Surrogate-model predictions

{"compound": "P63/mmc Tc(10-10) on P-421c Pd4S(100)", "method": "ML-estimated r2SCAN+rVV10", "work of separation [J/m²]": 4.1}
{"compound": "Ti₃O(101̄0)/TmTl(111) interface", "method": "ML-estimated r2SCAN+rVV10", "work of separation [J/m²]": 2.71}
{"compound": "ruthenium(0001) deposited on rock salt-structured vanadium nitride (110)", "method": "ML-estimated r2SCAN+rVV10", "remark": "this method has passed no lab check, and failed one on pairs that react", "work of separation [J/m²]": 4.28}
{"compound": "TbHg(110)/Zr₃Al₃C₅(0001) interface", "method": "ML-estimated r2SCAN+rVV10", "work of separation [J/m²]": 2.21}
{"compound": "niobium arsenide (001)/lanthanum monotelluride (100) interface", "method": "ML-estimated r2SCAN+rVV10", "work of separation [J/m²]": 2.16}
{"compound": "Pnma LaFeO3(100) on F-43m GaSb(110)", "method": "ML-estimated r2SCAN+rVV10", "work of separation [J/m²]": 0.69}
{"compound": "R-3 CaPtF6(01-12) on C2/m Ga2O3(100)", "method": "ML-estimated r2SCAN+rVV10", "work of separation [J/m²]": 0.32}
{"compound": "Pm-3m ScPd3(110) on Cmcm BaPdS2(010)", "method": "ML-estimated r2SCAN+rVV10", "remark": "this method failed a lab check: work of separation", "work of separation [J/m²]": 1.69}
{"compound": "HfRu(110)/zirconium(101̄0) interface", "method": "ML-estimated r2SCAN+rVV10", "work of separation [J/m²]": 3.81}
{"compound": "Im-3m Nb(111) on I4/mcm Ni2B(211)", "method": "ML-estimated r2SCAN+rVV10", "work of separation [J/m²]": 4.37}
{"compound": "platinum(111)/niobium tetratelluride (110) interface", "method": "ML-estimated r2SCAN+rVV10", "work of separation [J/m²]": 1.62}
{"compound": "lanthanum dihydride (111)/tetragonal molybdenum dioxide (001) interface", "method": "ML-estimated r2SCAN+rVV10", "work of separation [J/m²]": 2.3}
{"compound": "silver tetrafluoroaurate (100)/hexagonal gallium nitride (112̄0) interface", "method": "ML-estimated r2SCAN+rVV10", "work of separation [J/m²]": 2.02}
{"compound": "Mo₅Ge₃(100)/titanium disilicide (010) (Cmcm) interface", "method": "ML-estimated r2SCAN+rVV10", "work of separation [J/m²]": 3.24}
{"compound": "Pbam Ti9Se2(010) on Cmcm YGe(111)", "method": "ML-estimated r2SCAN+rVV10", "work of separation [J/m²]": 1.85}
{"compound": "nickel subsulfide (101̄1)/lithium cobalt oxide (101̄4) interface", "method": "ML-estimated r2SCAN+rVV10", "remark": "this method failed a lab check: work of separation", "work of separation [J/m²]": 1.25}
{"compound": "hafnium digermanide (010)/diplatinum silicide (101) interface", "method": "ML-estimated r2SCAN+rVV10", "work of separation [J/m²]": 3.15}
{"compound": "Cu₃Au(111)/HgIn(112̄0) interface", "method": "ML-estimated r2SCAN+rVV10", "work of separation [J/m²]": 1.8}
{"compound": "P6/mmm LaCu2(0001) on Pa-3 PdAs2(111)", "method": "ML-estimated r2SCAN+rVV10", "work of separation [J/m²]": 3.13}
{"compound": "YIr₂(110)/yttrium orthoaluminate (100) interface", "method": "ML-estimated r2SCAN+rVV10", "remark": "this method failed a lab check: work of separation", "work of separation [J/m²]": 2.09}
{"compound": "lead(001) deposited on Mo-terminated cubic perovskite-structured strontium molybdate(IV) (001)", "method": "ML-estimated r2SCAN+rVV10", "remark": "this method has passed no lab check, and failed one on pairs that react", "work of separation [J/m²]": 0.93}
{"compound": "titanium nitride (100)/nickel monoboride (111) interface", "method": "ML-estimated r2SCAN+rVV10", "work of separation [J/m²]": 1.8}
{"compound": "rhodium(110)/tin monoxide (001) interface", "method": "ML-estimated r2SCAN+rVV10", "remark": "this method failed a lab check: work of separation", "work of separation [J/m²]": 2.31}
{"compound": "titanium aluminum carbide 312 (0001)/Nb₅B₆(010) interface", "method": "ML-estimated r2SCAN+rVV10", "work of separation [J/m²]": 3.81}